crystal	space group	system	method	remark	result
Ti$_{5}$TaC$_{5}$	Cm	(110) surface	ML-r2SCAN	-	surface energy per unit area 2.60 J m-2
RuAl(110) on BaO-ended BaTiO3(001) (cubic perovskite structure)	-	-	ML-r2SCAN+rVV10	this method failed a lab check	work of separation W$_{sep}$ 0.75 J m-2
Ba$_{6}$AsP$_{2}$N	P2$_{1}$/c	-	ML-HSE06	-	estimated energy gap 1.37 eV
β-Al$_{1.5}$In$_{0.5}$O$_{3}$/β-AlIn$_{0.25}$Ga$_{0.75}$O$_{3}$ heterostructure, coherently strained to (010)-oriented β-Al$_{0.75}$In$_{0.25}$GaO$_{3}$	-	-	an ML model of a dielectric-dependent hybrid with spin–orbit coupling	this method failed a lab check	CBM of β-AlIn$_{0.25}$Ga$_{0.75}$O$_{3}$ relative to β-Al$_{1.5}$In$_{0.5}$O$_{3}$ -0.19 eV
NaCoTaO$_{4}$	P4$_{1}$22	Ta–Na exchange defect, charge: 0	ML-r2SCAN+U	-	total energy change on exchanging the positions of two nearby atoms 2.61 eV
RbGa(NH2)4	P4/n	H and Ga on each other's sites, charge: 0	ML-r2SCAN	-	total energy change on exchanging the positions of two nearby atoms 2.25 eV
Sr$_{4}$TiN$_{4}$	Pnma	-	ML-r2SCAN	-	effective mass of a hole (m*$_{h}$) 3.21 m_0
Mg2HgSe3	Cc	-	ML-r2SCAN	-	r2SCAN high-frequency relative permittivity 5.62
crystalline CdTi gate on ZrO$_{2}$, interfacial oxygen 7 nm⁻²	-	-	ML-r2SCAN	a learned potential made the glass; this method failed a lab check	effective work function of the metal on the dielectric 3.76 eV
Sr$_{2}$Zn$_{5}$Al	Cmcm	-	ML-LDA	-	compression modulus 54 GPa
Ni$_{2}$GeS$_{3}$	Imm2	migration of the nickel vacancy, path: the easiest	ML-r2SCAN on a learned potential's paths	-	migration barrier 0.84 eV
N in Rh at 800 K	-	-	ML-r2SCAN	-	ΔG$_{seg}$ (bulk → GB) -0.86 eV
Sr$_{2}$Mn$_{2}$OSe$_{2}$F$_{2}$	I4/mmm	migration of the strontium vacancy, ion charge: 2, path: the easiest	ML-HSE06 on a learned potential's paths	-	migration barrier 1.39 eV
Sr2Cu2SbP	P-6m2	(20-21) surface	ML-r2SCAN	-	E$_{vac}$ − E$_{F}$ 3.10 eV
ClO3	P-1	-	ML-r2SCAN and r2SCAN+rVV10	-	high-frequency dielectric constant 2.61
a-SiO$_{2}$/a-HfO$_{2}$ (oxide layer: 75% Dy + 25% B)	-	-	ML-r2SCAN	a learned potential made the glass; this method failed a lab check; the HfO2 is largely crystalline	threshold voltage shift -0.310 V
Li$_{4}$Sc$_{4}$CdFe$_{3}$O$_{24}$	P4/nmm	-	ML-r2SCAN+U	without LO-TO splitting	top zone-centre optical mode 1101 cm^-1
SrIn$_{4}$O$_{7}$	C2/c	(110) surface, from the bulk band edges	ML-r2SCAN	-	ionization energy 5.89 eV
GeSe$_{2}$ (germanium diselenide)	P2$_{1}$/c	Ge$_{\mathrm{i}}$ center	ML-r2SCAN+rVV10 with HSE06 band edges	further charges may be stable	(0/-1) defect level above the top of the valence band 1.91 eV
K$_{2}$LiNbSe$_{4}$	Fddd	(011) surface, from the bulk band edges	ML-r2SCAN+rVV10	-	ionization energy 4.78 eV
Zr$_{2}$CuIn$_{3}$	Cm	(11-2) surface	ML-r2SCAN	-	surface energy per unit area 1.17 J m-2
GaSb/In$_{0.25}$Al$_{0.75}$As heterostructure, coherently strained to (001)-oriented GaSb	-	-	ML-HSE06 with spin–orbit coupling	this method failed a lab check	CBM of In$_{0.25}$Al$_{0.75}$As relative to GaSb -0.04 eV
Hf6Sn2C5	R-3m	(10-11) surface	ML-RPBE	-	E$_{ad}$ of O using RPBE -1.53 eV
In$_{0.25}$Ga$_{0.75}$As$_{0.25}$Sb$_{0.75}$/In$_{0.625}$Al$_{0.375}$As$_{0.5}$P$_{0.5}$ heterostructure, coherently strained to (001)-oriented AlAs$_{0.3125}$Sb$_{0.6875}$	-	-	ML-HSE06 with spin–orbit coupling	this method failed a lab check	VBM of In$_{0.25}$Ga$_{0.75}$As$_{0.25}$Sb$_{0.75}$ relative to In$_{0.625}$Al$_{0.375}$As$_{0.5}$P$_{0.5}$ 0.85 eV